NbZrBaRbO₆ (F4̄3m)
functional: ML-HSE
bandgap calculated with spin–orbit coupling (SOC): 3.59 eV

Mn₅WNb₄ (P4/mmm)
functional: ML-r²SCAN
bandgap calculated with spin–orbit coupling (SOC): 0.00 eV

Ga₂CaLiSb₂Br₁₄ (Pnna)
functional: ML-HSE
bandgap calculated with spin–orbit coupling (SOC): 2.40 eV

Al₂Au₂Ca (P4/nmm)
functional: ML-r²SCAN
bandgap calculated with spin–orbit coupling (SOC): 0.00 eV

C₁₂H₈O₃ (P1̄)
functional: ML-HSE
bandgap calculated with spin–orbit coupling (SOC): 3.24 eV

CdCu₂O₃ (Imm2)
functional: ML-r2SCAN+rVV10
bandgap calculated with spin–orbit coupling (SOC): 0.27 eV

Ca2EuTe3 (P-3m1)
functional: ML-r2SCAN+rVV10
bandgap calculated with spin–orbit coupling (SOC): 0.04 eV

Tb2WO3(PtO3) (P21/c)
functional: ML-r²SCAN
remark: 4f levels left out
bandgap calculated with spin–orbit coupling (SOC): 1.06 eV

Pb₆Pd₁₉Ag₃Fe (P4/mmm)
functional: ML-r²SCAN
bandgap calculated with spin–orbit coupling (SOC): 0.00 eV

In₃YS₄ (R3̄m)
functional: ML-HSE
bandgap calculated with spin–orbit coupling (SOC): 0.54 eV

Al₂Zn₂Te₅ (R3m)
functional: ML-HSE
bandgap calculated with spin–orbit coupling (SOC): 0.94 eV

Ag₂PtSc₈ (C2/m)
functional: ML-r²SCAN
bandgap calculated with spin–orbit coupling (SOC): 0.00 eV

HfIn₂CoO₆ (R3)
functional: ML-r2SCAN+U
bandgap calculated with spin–orbit coupling (SOC): 2.24 eV

RbNa2NbS4 (I-42m)
functional: ML-r2SCAN+rVV10
bandgap calculated with spin–orbit coupling (SOC): 2.47 eV

C16H21AlClSb (P-1)
functional: ML-HSE
bandgap calculated with spin–orbit coupling (SOC): 4.52 eV

Ag₂GeSeS₂ (Imm2)
functional: ML-GW (G0W0@r2SCAN)
bandgap calculated with spin–orbit coupling (SOC): 0.92 eV